Estimates for ideal, clean interfaces

We ran ML-estimated r²SCAN+rVV10 on a TiB2(10-11)/ScB12(110) junction and found that its interface separation energy is 4 J/m².
When a TiRu(111)/Hf3Al3C5(0001) junction is calculated with ML-estimated r²SCAN+rVV10, the interface separation energy is 3.7 J/m².
When a NdZn(110)/Ti6Ge5(110) junction is calculated with ML-estimated r²SCAN+rVV10, the interface separation energy is 2.5 J/m².
When I41/amd Mo2N(100) on P-3m1 BaMg2P2(0001) is calculated with ML-estimated r²SCAN+rVV10 (remark: this method failed a lab check: work of separation), the interface separation energy is 1.6 J/m².
We ran ML-estimated r²SCAN+rVV10 on a Ta2C(0001)/La2O2Se(0001) junction (remark: this method failed a lab check: work of separation) and found that its interface separation energy is 1.7 J/m².
When Fm-3m PaAs(100) on Pm-3m LaZn(100) is calculated with ML-estimated r²SCAN+rVV10, the interface separation energy is 1.8 J/m².
We ran ML-estimated r²SCAN+rVV10 on Cmcm NbB(010) on Pmc21 AlInN2(010) [wurtzite (10-10)] (remark: this method failed a lab check: work of separation) and found that its interface separation energy is 3.2 J/m².
When P63/mmc Ti2GaN(0001) on Pm-3m LaPd3(100) is calculated with ML-estimated r²SCAN+rVV10, the interface separation energy is 4.7 J/m².
When a hexagonal Co(0001)/Li2ZrF6(10-10) junction is calculated with ML-estimated r²SCAN+rVV10 (remark: this method failed a lab check: work of separation), the interface separation energy is 0.3 J/m².
We ran ML-estimated r²SCAN+rVV10 on P63/mmc Ti3AlC2(0001) on I4/mcm Fe2B(101) and found that its interface separation energy is 4.9 J/m².
When Fd-3m Ag2MoO4(110) on Fm-3m Rb2O(110) is calculated with ML-estimated r²SCAN+rVV10, the interface separation energy is 1.3 J/m².
When Cmcm BaPd(010) on Pm-3n Nb3Pt(100) is calculated with ML-estimated r²SCAN+rVV10, the interface separation energy is 2 J/m².